Machine-learning estimates, not calculations

Compound, Case, Theory, Binding energy for Fe_i(+1) + H_i(+1) → Fe_i–H_i(+2) [eV]
monoclinic HfO2, Fe at an interstitial site directly beside the H interstitial, ML-predicted HSE06, -0.13